Machine-learning estimates, not calculations

Task: estimate the ML-r²SCAN+rVV10 result for tetragonal MnPd(101) on tetragonal Zr2Si(101).
Answer: interfacial work of separation 3.32 J m-2

Q: What does ML-r²SCAN+rVV10 give for cubic La(111) on tetragonal Hf3Te2(001)?
A: The interfacial work of separation is 1.34 J m-2.

Task: estimate the ML-r²SCAN+rVV10 result for face-centered cubic Rh(100) on hexagonal BeO(10-10) (remark: this method failed a lab check: work of separation).
Answer: interfacial work of separation 1.36 J m-2

Q: What does ML-r²SCAN+rVV10 give for I41/a BaMoO4(112) on Cmc21 SrBi2Ta2O9(100)?
A: The interfacial work of separation is 0.94 J m-2.

Task: estimate the ML-r²SCAN+rVV10 result for cubic Co2MnSi(110) on rhombohedral LaAlO3(10-14) (remark: this method failed a lab check: work of separation).
Answer: interfacial work of separation 1.32 J m-2

Task: estimate the ML-r²SCAN+rVV10 result for cubic AgCl(100) on trigonal La2O2S(01-11).
Answer: interfacial work of separation 0.91 J m-2

Task: estimate the ML-r²SCAN+rVV10 result for the C40-type TaSi2(11−21)/Be(0001) interface (remark: this method has passed no lab check, and failed one on pairs that react).
Answer: interfacial work of separation 2.71 J m-2

Q: What does ML-r²SCAN+rVV10 give for cubic HfRu(100) on rutile-type IrO2(100)?
A: The interfacial work of separation is 5.83 J m-2.

Task: estimate the ML-r²SCAN+rVV10 result for monoclinic Pt3Si(110) on trigonal SrMg2Bi2(0001) (remark: this method failed a lab check: work of separation).
Answer: interfacial work of separation 1.89 J m-2

Task: estimate the ML-r²SCAN+rVV10 result for R-3m RbLaSe2(10-14) on Pm-3m KHgF3(110).
Answer: interfacial work of separation 1.07 J m-2

Q: What does ML-r²SCAN+rVV10 give for R-3m Sr3V2O8(0001) on Fm-3m BaO(100)?
A: The interfacial work of separation is 0.67 J m-2.

Task: estimate the ML-r²SCAN+rVV10 result for tetragonal Ta5Ge3(110) on orthorhombic Ru2Si(010).
Answer: interfacial work of separation 4.88 J m-2